Machine-learning estimates, not calculations

According to surrogate HSE06, vacancy-mediated tungsten diffusion in SiC (P63mc) (4H, on Si's site, paired with a vacancy of Si, charge -1) has a migration barrier of 4.22 eV.
According to ML-estimated HSE06, Fe atom at an interstitial site carrying total charge 0 in GaAs (F-43m) (zinc-blende) has a migration barrier of 0.51 eV.